# Output of a DFT surrogate (not first-principles results)

[ML-DFT-r2SCAN] K2 O4 Se1 [#70]: lattice vibrational free energy at 50 K = 59 meV atom⁻¹
[ML-r2SCAN+rVV10] Mg4Se3S [Pmm2]: lattice vibrational free energy at 50 K = 38 meV atom⁻¹